Learned estimates of DFT results for real and hypothetical materials

Calculations on Si25.2Al12.2Y2O38.8N21.8 glass with ML-r2SCAN (remark: a learned potential made the glass) yield a total dielectric constant (electronic + ionic) of 8.
With ML-r2SCAN, we obtain for Al16.9Ti13Sr9.4O60.7 glass (remark: a learned potential made the glass) a total dielectric constant (electronic + ionic) of 13.
With ML-r2SCAN, we obtain for germanium-antimony-tellurium glass (52 at.% Ge, 42 at.% Sb and 6 at.% Te) (remark: a learned potential made the glass) a total dielectric constant (electronic + ionic) of 32.
With ML-r2SCAN, we obtain for amorphous Hf61Ti23Sr16 oxide (remark: a learned potential made the glass) a total dielectric constant (electronic + ionic) of 19.
With ML-r2SCAN, we obtain for Te18.1Ta13.1O68.8 glass (remark: a learned potential made the glass) a total dielectric constant (electronic + ionic) of 22.
With ML-r2SCAN, we obtain for amorphous Hf67Ni33 oxide (remark: a learned potential made the glass) a total dielectric constant (electronic + ionic) of 18.
Calculations on amorphous Si52Fe48 oxynitride with 13% N with ML-r2SCAN (remark: a learned potential made the glass) yield a total dielectric constant (electronic + ionic) of 8.
With ML-r2SCAN, we obtain for amorphous H40C28Si22O10 at 2.290 g/cm³ (remark: a learned potential made the glass) a total dielectric constant (electronic + ionic) of 5.9.
With ML-r2SCAN, we obtain for Si13.7Al12.1Hf11.3Zr3.2O29.8N29.8 glass (remark: a learned potential made the glass) a total dielectric constant (electronic + ionic) of 14.
Calculations on germanium-arsenic-selenium glass (11 at.% Ge, 27 at.% As and 62 at.% Se) with ML-r2SCAN (remark: a learned potential made the glass) yield a total dielectric constant (electronic + ionic) of 10.
Calculations on Sn18.7Ga5.2Ge4.6W4.3O67.2 glass with ML-r2SCAN (remark: a learned potential made the glass) yield a total dielectric constant (electronic + ionic) of 13.
Calculations on copper-hydrogen glass (49 at.% Cu and 51 at.% H, 1.797 g/cc) with ML-r2SCAN (remark: a learned potential made the glass) yield a total dielectric constant (electronic + ionic) of 13.
Calculations on Al26.4Sr9.6Lu5.9O58.1 glass with ML-r2SCAN (remark: a learned potential made the glass) yield a total dielectric constant (electronic + ionic) of 10.
With ML-r2SCAN, we obtain for Ge31Hf2.3O66.7 glass (remark: a learned potential made the glass) a total dielectric constant (electronic + ionic) of 6.3.
Calculations on tantalum-tin-tellurium-selenium glass (37 at.% Ta, 10 at.% Sn, 30 at.% Te and 23 at.% Se) with ML-r2SCAN (remark: a learned potential made the glass) yield a total dielectric constant (electronic + ionic) of 21.
Calculations on Hf13.6Ta10.1Zr4.7Si3.2O68.4 glass with ML-r2SCAN (remark: a learned potential made the glass) yield a total dielectric constant (electronic + ionic) of 17.
With ML-r2SCAN, we obtain for amorphous S7Te93 (remark: a learned potential made the glass) a total dielectric constant (electronic + ionic) of 39.
With ML-r2SCAN, we obtain for amorphous Si81Co12Mo7 oxynitride with 28% N (remark: a learned potential made the glass) a total dielectric constant (electronic + ionic) of 6.3.
Calculations on amorphous Hf42Ti35Si14Co9 oxide with ML-r2SCAN (remark: a learned potential made the glass) yield a total dielectric constant (electronic + ionic) of 18.
With ML-r2SCAN, we obtain for gallium-arsenic-antimony-tellurium glass (45 at.% Ga, 18 at.% As, 20 at.% Sb and 17 at.% Te) (remark: a learned potential made the glass) a total dielectric constant (electronic + ionic) of 22.
With ML-r2SCAN, we obtain for Ta18Y8.9La5.9O67.2 glass (remark: a learned potential made the glass) a total dielectric constant (electronic + ionic) of 20.
Calculations on germanium-tellurium-selenium glass (23 at.% Ge, 22 at.% Te and 55 at.% Se) with ML-r2SCAN (remark: a learned potential made the glass) yield a total dielectric constant (electronic + ionic) of 11.
Calculations on amorphous Zn44Si36Al20 oxide with ML-r2SCAN (remark: a learned potential made the glass) yield a total dielectric constant (electronic + ionic) of 8.
Calculations on amorphous Si54Ca46 oxynitride with 34% N with ML-r2SCAN (remark: a learned potential made the glass) yield a total dielectric constant (electronic + ionic) of 10.
Calculations on melt-quenched amorphous (TiO$_2$)$_{0.87}$(Al$_2$O$_3$)$_{0.13}$ with ML-r2SCAN (remark: a learned potential made the glass) yield a total dielectric constant (electronic + ionic) of 25.
With ML-r2SCAN, we obtain for amorphous La35Nb26Zr24Y15 oxide (remark: a learned potential made the glass) a total dielectric constant (electronic + ionic) of 23.
Calculations on Ga36.7B7.5O34.6N21.2 glass with ML-r2SCAN (remark: a learned potential made the glass) yield a total dielectric constant (electronic + ionic) of 11.
Calculations on La17Ta8.3Zr6.6Sn2.8O65.2 glass with ML-r2SCAN (remark: a learned potential made the glass) yield a total dielectric constant (electronic + ionic) of 22.
With ML-r2SCAN, we obtain for amorphous As35Ge23Ga22Zn20 oxide (remark: a learned potential made the glass) a total dielectric constant (electronic + ionic) of 9.
Calculations on lead-tellurium-selenium glass (21 at.% Pb, 34 at.% Te and 45 at.% Se) with ML-r2SCAN (remark: a learned potential made the glass) yield a total dielectric constant (electronic + ionic) of 30.
With ML-r2SCAN, we obtain for Ti24.7Hf4.7Si4O66.7 glass (remark: a learned potential made the glass) a total dielectric constant (electronic + ionic) of 23.
Calculations on amorphous Hf79Ba21 oxynitride with 29% N with ML-r2SCAN (remark: a learned potential made the glass) yield a total dielectric constant (electronic + ionic) of 19.